These calculated values have been blurred a little, so none is exact

Task: estimate the approximate HSE06 result for an O interstitial in alpha-Al2O3 (R-3c) (remark: the host may rearrange around O_i(+2)).
Answer: +2/+1 level, VBM-referenced 0.12 eV